| Compound | Symmetry | Method | Imaginary part of the dielectric constant due to interband transitions at 3 eV |
|---|---|---|---|
| Zr2Ti3Ru | R-3m | ML-r2SCAN | 18.6 |
| Ni2CrZn | P4/mmm | ML-r2SCAN | 15.9 |
| CaYRu4 | F-43m | ML-r2SCAN | 12.3 |
| SrPdCd2 | Cmcm | ML-r2SCAN | 7.33 |
| ScZn9Al2 | P4/mmm | ML-r2SCAN | 15.9 |
| Mg2CuSn8 | P4/mmm | ML-r2SCAN | 8.7 |
| Hf2AsTe2 | R-3m | ML-r2SCAN | 10.5 |
| Ca4IrAg2 | R-3m | ML-r2SCAN | 5.32 |